- Be$_{2}$TeSe (I$\bar{4}$2d), $\mathrm{Sb_{Se}}$ defect: ML-hybrid DFT (HSE06) (remark: further charges may be stable) acceptor ionization energy (0/-) 1.01 eV
- strontium trisulfide (Aea2), $\mathrm{H_{i}}$ defect: ML-r2SCAN+rVV10 with HSE06 band edges (remark: further charges may be stable) acceptor ionization energy (0/-) 0.36 eV